Properties predicted by machine learning for real and hypothetical materials:

Calculations on the Si0.6875Ge0.25Sn0.0625/Ge heterojunction, coherently strained to (110)-oriented Si0.03Ge0.97 with ML-HSE06 + spin-orbit coupling (remark: this method failed a lab check) yield a conduction band offset of Ge with respect to Si0.6875Ge0.25Sn0.0625 of 0.2 eV.